ML estimates for known or invented materials (not simulated directly):

Crystal  Space group  Functional  Result
BaAgScTe₃  #11  ML-r²SCAN and r²SCAN+rVV10  high-frequency dielectric constant 8.6
B2C18O4F12  C2/c  ML-r2SCAN  electronic dielectric permittivity εel (r2SCAN meta-GGA) 2.84
LaMnCoF₉  #148  ML-HSE06  high-frequency dielectric constant 2.49
CuPO₃  #19  ML-HSE06  high-frequency dielectric constant 2.76
Ce₂ThO₆  #71  ML-r2SCAN  electronic dielectric permittivity εel (r2SCAN meta-GGA) 6.03
SrFeIrO₆  #149  ML-r²SCAN+U and PBEsol+U  high-frequency dielectric constant 10.5
LaGd(BO3)2  P21/m  ML-r2SCAN  high-frequency dielectric constant 3.52
InS  #194  ML-r2SCAN  electronic dielectric permittivity εel (r2SCAN meta-GGA) 6.25
NaInW₂O₈  #13  ML-HSE06  high-frequency dielectric constant 3.86
UO3  C2/m  ML-HSE06  high-frequency dielectric constant 4.44
VO(NbO4)  P21/c  ML-r2SCAN  electronic dielectric permittivity εel (r2SCAN meta-GGA) 5.09
SrAl₂O₄  #4  ML-r2SCAN  high-frequency dielectric constant 2.77